Estimates from a network trained on simulations for known or invented materials (not first-principles results):

1. C10H16ClN2S4Sb [P-1]: ML-r²SCAN+rVV10 elastic constant (C44) 8 GPa
2. ZnMoO4 [C2/m]: ML-r²SCAN+U+rVV10 volume 13 Å³ per atom
3. CaLaHf2IrAu [No. 65]: ML-r²SCAN+rVV10 reflectance (dip in reflectance) 40 %
4. Na4PbGeSe6 [C2]: ML-r²SCAN shifted to the HSE06 gap refractive index at 589 nm 2.9